Surrogate-model predictions

crystal & theory & remark & result \\
\hline
ZrOS (110)/ThO$_{2}$ (110) & surrogate r²SCAN+rVV10 & - & ideal work of separation (W$_{sep}$) 1.95 J m-2 \\
Fe (110) on top of O-terminated PtCoO$_{2}$ (01$\bar{1}$1) & surrogate r²SCAN+rVV10 & this method has passed no lab check, and failed one on pairs that react & separation work 3.21 J m-2 \\
Mo (110)/CuSe$_{2}$ (101) & surrogate r²SCAN+rVV10 & - & ideal work of separation (W$_{sep}$) 3.75 J m-2 \\
P6/mmm ScB2(10-11) on P63/mmc Cd(10-10) & surrogate r²SCAN+rVV10 & - & ideal work of separation (W$_{sep}$) 1.81 J m-2 \\
Cmcm V2B3(010) on Pnma IrGe(011) & surrogate r²SCAN+rVV10 & - & ideal work of separation (W$_{sep}$) 4.05 J m-2 \\
Pb (111) on top of Mo$_{5}$Si$_{3}$ (101) & surrogate r²SCAN+rVV10 & this method has passed no lab check, and failed one on pairs that react & separation work 1.9 J m-2 \\
Pb (111) on top of Sn-terminated Zr$_{2}$SnC (0001) & surrogate r²SCAN+rVV10 & this method has passed no lab check, and failed one on pairs that react & separation work 1.55 J m-2 \\
Hf$_{3}$Si$_{2}$ (110)/Gd$_{2}$Ti$_{2}$O$_{7}$ (110) & surrogate r²SCAN+rVV10 & this method failed a lab check: work of separation & ideal work of separation (W$_{sep}$) 2.92 J m-2 \\
cubic ZnS (111)B/NaErS$_{2}$ (0001) & surrogate r²SCAN+rVV10 & - & ideal work of separation (W$_{sep}$) 0.83 J m-2 \\
Ta$_{2}$Se$_{3}$ (10$\bar{1}$)/PrH$_{2}$ (110) & surrogate r²SCAN+rVV10 & - & ideal work of separation (W$_{sep}$) 1.2 J m-2 \\
CuAl$_{2}$ (110)/In$_{2}$Si$_{2}$O$_{7}$ (110) & surrogate r²SCAN+rVV10 & this method failed a lab check: work of separation & ideal work of separation (W$_{sep}$) 1.92 J m-2 \\
NbIr (101)/AuSn$_{4}$ (001) & surrogate r²SCAN+rVV10 & - & ideal work of separation (W$_{sep}$) 2.72 J m-2 \\
CuAl (11$\bar{2}$)/AgInS$_{2}$ (101) & surrogate r²SCAN+rVV10 & this method failed a lab check: work of separation & ideal work of separation (W$_{sep}$) 1.39 J m-2 \\
hexagonal La (0001)/BaF$_{2}$ (111) & surrogate r²SCAN+rVV10 & this method failed a lab check: work of separation & ideal work of separation (W$_{sep}$) 0.64 J m-2 \\
F-43m AlP(110) on R-3c AlF3(10-14) & surrogate r²SCAN+rVV10 & - & ideal work of separation (W$_{sep}$) 1.16 J m-2 \\
Ni$_{3}$C (01$\bar{1}$2)/WP$_{2}$ (010) & surrogate r²SCAN+rVV10 & - & ideal work of separation (W$_{sep}$) 3.28 J m-2 \\
RuAl(110) on Sr-ended SrSnO3(010) (orthorhombic perovskite structure) & surrogate r²SCAN+rVV10 & this method failed a lab check: a work of adhesion's change between two substrates & separation work 0.91 J m-2 \\
Fm-3m NdSb(100) on I41/amd YSi2(001) & surrogate r²SCAN+rVV10 & - & ideal work of separation (W$_{sep}$) 1.15 J m-2 \\
P6/mmm VB2(10-11) on P6/mmm LaCu2(10-10) & surrogate r²SCAN+rVV10 & - & ideal work of separation (W$_{sep}$) 3.17 J m-2 \\
Ga$_{4}$GeO$_{8}$ (001)/RbCaF$_{3}$ (110) & surrogate r²SCAN+rVV10 & - & ideal work of separation (W$_{sep}$) 1.4 J m-2 \\
cubic C (111)/MgF$_{2}$ (100) & surrogate r²SCAN+rVV10 & - & ideal work of separation (W$_{sep}$) 1.14 J m-2 \\
LaZn$_{5}$ (10$\bar{1}$0)/K (100) & surrogate r²SCAN+rVV10 & - & ideal work of separation (W$_{sep}$) 0.94 J m-2 \\
Cr$_{3}$C (011)/LaCuO$_{3}$ (11$\bar{2}$0) & surrogate r²SCAN+rVV10 & - & ideal work of separation (W$_{sep}$) 5.46 J m-2 \\
Ta (111)/KTbS$_{2}$ (0001) & surrogate r²SCAN+rVV10 & this method failed a lab check: work of separation & ideal work of separation (W$_{sep}$) 0.44 J m-2 \\